Within ML-r²SCAN+rVV10, Mo2S6Si (Cmm2) is found to have an elastic shear modulus of 28.2 GPa. Within ML-r2SCAN meta-GGA, InSi2Sr5 (I4/mcm) is found to have an elastic shear modulus of 19.7 GPa. Within ML-r2SCAN meta-GGA, Ni4Si4Ta5 (I4/m) is found to have an elastic shear modulus of 127 GPa. AuBiPRuTi12 (P3m1) was studied in ML-r2SCAN meta-GGA, where its elastic shear modulus equals 53 GPa.